Compound & Space group & System & Method & Result \\
\hline
InCoFeO₄ & Imma, #74 & calculated at 300 K & ML-r²SCAN+U & isotope-pure lattice thermal conductivity (LTC) 16.3 W/mK \\
Sc₂AlN₃ & Pnma, #62 & - & ML-DFT (r2SCAN) & Tr(κL)/3 of the isotopically pure material at 300 K (BTE, r2SCAN functional) 14.0 W/mK \\
BaGa₂Te₄ & P4/nbm, #125 & temperature: 300 & ML-r²SCAN+rVV10 & Tr(κL)/3 of the isotopically pure material at 300 K (BTE, r2SCAN functional) 1.97 W/mK \\
Sr2CaYSiB3O11 & Pc & - & ML-DFT (r2SCAN) & Tr(κL)/3 of the isotopically pure material at 300 K (BTE, r2SCAN functional) 1.96 W/mK \\
Sr₂CeRuO₆ & P2₁/c, #14 & calculated at 300 K & ML-DFT (r2SCAN) & isotope-pure lattice thermal conductivity (LTC) 3.3 W/mK \\
Tl2Hg3S4 & C2/c & at 300 K & ML-r²SCAN+rVV10 & isotope-pure lattice thermal conductivity (LTC) 0.58 W/mK \\
Mg₅Sc₆O₁₄ & C2/m, #12 & temperature: 300 & ML-DFT (r2SCAN) & Tr(κL)/3 of the isotopically pure material at 300 K (BTE, r2SCAN functional) 11.3 W/mK \\
ZnScCrS4 & Imma & at 300 K & ML-DFT (r2SCAN) & isotope-pure lattice thermal conductivity (LTC) 12.1 W/mK \\
BiGeSe3 & P-31m & - & ML-r²SCAN+D4 & Tr(κL)/3 of the isotopically pure material at 300 K (BTE, r2SCAN functional) 2.53 W/mK \\
Ni₅O₅·H₂O & P1̄, #2 & calculated at 300 K & ML-r²SCAN+U & isotope-pure lattice thermal conductivity (LTC) 13.2 W/mK \\
MgLu₂O₄ & P2₁, #4 & calculated at 300 K & ML-DFT (r2SCAN) & isotope-pure lattice thermal conductivity (LTC) 5.5 W/mK \\
Mn₂O₃ (manganese(III) oxide) & Ibca, #73 & calculated at 300 K & ML-DFT (r2SCAN) & isotope-pure lattice thermal conductivity (LTC) 13.6 W/mK \\